ML estimates.

When LaZnTl in P6$_{3}$/mmc is calculated with ML-r2SCAN, the wavelength of the reflectance dip is 495 nm.

We ran ML-r2SCAN on NaVO$_{3}$ in P3 (T = 300 K) and found that its isochoric heat capacity per unit volume is 2.49 MJ/(m³ K).

When Ba$_{8}$HfTi$_{7}$O$_{24}$ in I4mm is calculated with ML-r2SCAN, the estimated ∂E$_{g}$/∂(ln V) is -0.81 eV.

When Nd$_{4}$Sc$_{2}$CrFeO$_{12}$ in P321 is calculated with ML-r2SCAN+U (remark: 4f moments left out), the magnon bandwidth W is 7.3 meV.